Q: What does ML-r2SCAN give for HfMgNb₂Ag₃F₁₉ (space group P1̄) (remark: without LO-TO splitting)?
A: The highest-frequency Γ mode without LO–TO splitting is 701 cm^-1.

Task: estimate the ML-r2SCAN+rVV10 with HSE06 band edges result for the Ti(0001)–sinoite-type Si₂N₂O(010) interface.
Answer: electron injection barrier 3.4 eV

Q: What does ML-r2SCAN give for amorphous 67.5WO₃–32.5Nb₂O₅ (mol%) (remark: a learned potential made the glass)?
A: The total dielectric constant (electronic + ionic) is 15.

Task: estimate the ML-r2SCAN+rVV10 result for Ti₂SiC (space group R3̄m) (remark: without LO-TO splitting).
Answer: highest-frequency Γ mode without LO–TO splitting 633 cm^-1

Task: estimate the ML-r2SCAN result for Cu₂As₂O₇ (space group Fdd2).
Answer: predicted band gap 1.5 eV

Task: estimate the ML-r2SCAN result for Fe₂RhAl₈(112̄) surface (space group C2/m).
Answer: work function φ 4.4 eV

Q: What does ML-r2SCAN give for Be₂Hg₂TeSe₃ (space group I4̄2d) (temperature: 300)?
A: The r2SCAN-BTE orientationally averaged lattice thermal conductivity at 300 K in the isotopically pure limit is 1.1 W/mK.

Q: What does ML-HSE06 + SOC give for the InP/AlAsSb (Sb content 43.75%) heterojunction, pseudomorphic on InAs(110) (remark: this method failed a lab check)?
A: The ΔE_c (second layer relative to the first layer) is 0.8 eV.

Task: estimate the ML-r2SCAN result for CrNb₁₂O₉ (space group I4mm).
Answer: bulk modulus B 231 GPa

Task: estimate the ML-r2SCAN result for Sr₃CaCu₄O₅ (space group C2/m).
Answer: formation energy -1.9 eV/atom

Task: estimate the ML-HSE06 + SOC result for the InAlSb (In content 68.75%)/InAlSb (In content 50%) heterojunction, pseudomorphic on InP₀.₁₈₇₅Sb₀.₈₁₂₅(001) (remark: this method failed a lab check).
Answer: ΔE_v (first layer relative to the second layer) 0.1 eV

Q: What does ML-r2SCAN give for YPt2 on Si(110)?
A: The interfacial energy per unit area (γ_int) is 0.0 J m⁻².

Task: estimate the ML-HSE06 on a learned potential's paths result for N diffusing interstitially in Sc₈Al₆In₇N₂₁ (space group P1) (path: the easiest).
Answer: diffusion barrier 1.6 eV

Q: What does ML-HSE06 give for Sr₂YIr₉ (space group R3̄m)?
A: The predicted band gap is 0.0 eV.

Task: estimate the ML-r2SCAN+U result for Co₃Mn₄O₁₄ (space group Cc).
Answer: effective hole mass 11 m0

Task: estimate the ML-r2SCAN+rVV10 result for BaAgGa(0001) surface (space group P3̄m1).
Answer: specific surface energy 0.4 J m⁻²

Q: What does an ML model of a learned potential give for a-Ge₄₄Ga₂₄Se₃₂?
A: The density is 4.8 g/cm^3.

Task: estimate the ML-r2SCAN result for amorphous B43Ir30Ge27 oxide (remark: a learned potential made the glass).
Answer: total dielectric constant (electronic + ionic) 6.8

Task: estimate the ML-r2SCAN result for CePt₄As₃(102) surface (space group P4/mmm).
Answer: ΔE_ads(H₂O) at the r²SCAN level -0.7 eV

Task: estimate the ML model of a dielectric-dependent hybrid + SOC result for the BiGaO₃/SrHfO₃ heterojunction, pseudomorphic on KTaO₃(001) (remark: this method failed a lab check).
Answer: ΔE_v (first layer relative to the second layer) 1.3 eV

Q: What does ML-r2SCAN+rVV10 with HSE06 band edges give for S on Se's site in GaSe (space group P63/mmc) (in the growth that favours it most) (remark: further charges may be stable)?
A: The defect formation enthalpy with the Fermi energy at midgap is 0.1 eV.

Task: estimate the ML model of a dielectric-dependent hybrid + SOC result for the YScO₃/SrZr₀.₂₅Ti₀.₇₅O₃ heterojunction, pseudomorphic on Ba₀.₅Ca₀.₅Sn₀.₇₅Ti₀.₂₅O₃(001) (remark: this method failed a lab check).
Answer: ΔE_c (second layer relative to the first layer) -2.9 eV

Q: What does ML-r2SCAN with hybrid band edges give for a-Nb₀.₇Al₀.₃O₂.₂ on a GaN substrate (remark: a learned potential made the glass; this method failed a lab check)?
A: The ΔE_c (insulator relative to the semiconductor) is 1.1 eV.

Task: estimate the ML-r2SCAN+U result for CeMn₃Cr₄Ta₁₂ (space group Im3̄).
Answer: bulk modulus B 187 GPa